Machine-learning estimates, not calculations

orthorhombic NiSi(111)/cubic YNiSb(110) interface
functional: ML-predicted r2SCAN+rVV10
remark: this method failed a lab check: work of separation
work of separation: 2.69 J/m²

orthorhombic HfTe<sub>5</sub>(010)/hexagonal TaSi<sub>2</sub>(10-11) interface
functional: ML-predicted r2SCAN+rVV10
work of separation: 1 J/m²

cubic TiN(100)/hexagonal Ti<sub>3</sub>SiC<sub>2</sub>(0001) interface
functional: ML-predicted r2SCAN+rVV10
work of separation: 2.99 J/m²

rhombohedral KHoS<sub>2</sub>(0001)/tetragonal PtS(100) interface
functional: ML-predicted r2SCAN+rVV10
work of separation: 0.9 J/m²

rhombohedral Pt<sub>3</sub>Te<sub>4</sub>(0001)/cubic BaSe(100) interface
functional: ML-predicted r2SCAN+rVV10
remark: this method failed a lab check: work of separation
work of separation: 0.44 J/m²

Fd-3m PrPt2(110) on Fd-3m NdPt2(110)
functional: ML-predicted r2SCAN+rVV10
work of separation: 3.74 J/m²

tetragonal TiAl<sub>3</sub>(101)/tetragonal HfO<sub>2</sub>(001) interface
functional: ML-predicted r2SCAN+rVV10
remark: this method failed a lab check: work of separation
work of separation: 2.07 J/m²

tetragonal Nb<sub>4</sub>O<sub>5</sub>(101)/orthorhombic TcP<sub>3</sub>(100) interface
functional: ML-predicted r2SCAN+rVV10
remark: this method failed a lab check: work of separation
work of separation: 1.65 J/m²

hexagonal AuSn(10-10)/monoclinic Nb<sub>6</sub>C<sub>5</sub>(11-1) interface
functional: ML-predicted r2SCAN+rVV10
work of separation: 2.42 J/m²

cubic Co<sub>2</sub>MnGe(110)/cubic Fe<sub>3</sub>Si(110) interface
functional: ML-predicted r2SCAN+rVV10
work of separation: 5.03 J/m²

cubic BAs(110)/cubic Li<sub>2</sub>Se(110) interface
functional: ML-predicted r2SCAN+rVV10
work of separation: 0.43 J/m²

film of Re(0001) on Y-terminated YB<sub>2</sub>(11−21)
functional: ML-predicted r2SCAN+rVV10
remark: this method has passed no lab check, and failed one on pairs that react
work of separation: 2.57 J/m²

Pnma PrScO3(101) on Fd-3m ZnCr2O4(100)
functional: ML-predicted r2SCAN+rVV10
work of separation: 2.75 J/m²

Pm-3n Nb3Pt(110) on Pca21 HfO2(110)
functional: ML-predicted r2SCAN+rVV10
remark: this method failed a lab check: work of separation
work of separation: 2.99 J/m²

tetragonal Sr<sub>3</sub>Ti<sub>2</sub>O<sub>7</sub>(001)/cubic CsPbBr<sub>3</sub>(100) interface
functional: ML-predicted r2SCAN+rVV10
work of separation: 0.67 J/m²

tetragonal YPO<sub>4</sub>(100)/orthorhombic CaSO<sub>4</sub>(001) interface
functional: ML-predicted r2SCAN+rVV10
work of separation: 0.62 J/m²

cubic GeTe(100)/tetragonal SnF<sub>4</sub>(001) interface
functional: ML-predicted r2SCAN+rVV10
work of separation: 0.38 J/m²

tetragonal Zr<sub>2</sub>Si(211)/tetragonal In(101) interface
functional: ML-predicted r2SCAN+rVV10
work of separation: 2.25 J/m²

tetragonal Y<sub>2</sub>BiO<sub>2</sub>(101)/cubic ZrMo<sub>2</sub>(110) interface
functional: ML-predicted r2SCAN+rVV10
work of separation: 2.35 J/m²

cubic V<sub>3</sub>Si(110)/tetragonal LaCuOSe(102) interface
functional: ML-predicted r2SCAN+rVV10
remark: this method failed a lab check: work of separation
work of separation: 2.62 J/m²

orthorhombic Nb<sub>5</sub>B<sub>6</sub>(010)/cubic Na<sub>2</sub>O(111) interface
functional: ML-predicted r2SCAN+rVV10
remark: this method failed a lab check: work of separation
work of separation: 1.53 J/m²

cubic LaRu<sub>2</sub>(110)/cubic GaAs(110) interface
functional: ML-predicted r2SCAN+rVV10
remark: this method failed a lab check: work of separation
work of separation: 2.37 J/m²

tetragonal TiAlN<sub>2</sub>(001) [rock salt (100)]/cubic Ca(111) interface
functional: ML-predicted r2SCAN+rVV10
work of separation: 0.88 J/m²

rhombohedral TlBiTe<sub>2</sub>(0001)/GaSe(0001) (P-6m2) interface
functional: ML-predicted r2SCAN+rVV10
work of separation: 0.2 J/m²